Mg2 Sr1 Te4 [Fdd2] by ML-DFT (r2SCAN) => vibrational free energy at 200 K -14.5 meV/atom